Machine-learning estimates, not calculations

Compound	Functional	Work of separation W_sep [J/m^2]
P6/mmm La10Si8O3(10-10) on Fm-3m Th(100)	estimated r2SCAN+rVV10	1.9